Machine-learning estimates, not calculations

Compound  Theory  Remark  Result
LuMg (111)/BeO (0001)B stack  ML-predicted r2SCAN+rVV10  this method failed a lab check: work of separation  work per unit area to separate the interface into two free surfaces 2.37 J/m^2
rock salt-structured BaO (110)–CuPd (110) interface  ML-predicted r2SCAN+rVV10  this method failed a lab check: a work of adhesion's change between two substrates  reversible work per unit area to separate the interface into two free surfaces 1.36 J/m^2
P42/mnm IrO2(100) on Ama2 Sr2SnS4(100)  ML-predicted r2SCAN+rVV10  this method failed a lab check: work of separation  work per unit area to separate the interface into two free surfaces 1.1 J/m^2
Nb2AlC (0001)/PbTe (100) stack  ML-predicted r2SCAN+rVV10  this method failed a lab check: work of separation  work per unit area to separate the interface into two free surfaces 2.51 J/m^2
PtGe (101)/Zr2Si (211) stack  ML-predicted r2SCAN+rVV10  -  work per unit area to separate the interface into two free surfaces 3.24 J/m^2
P-6m2 MoC(10-10) on Pnna GeAsSe(001)  ML-predicted r2SCAN+rVV10  this method failed a lab check: work of separation  work per unit area to separate the interface into two free surfaces 0.69 J/m^2
Fm-3m PbSe(111) on I41/a CaWO4(112)  ML-predicted r2SCAN+rVV10  -  work per unit area to separate the interface into two free surfaces 0.32 J/m^2
P63/mmc Ru2B3(10-11) on Cmcm Hf3AlN(001)  ML-predicted r2SCAN+rVV10  -  work per unit area to separate the interface into two free surfaces 4.53 J/m^2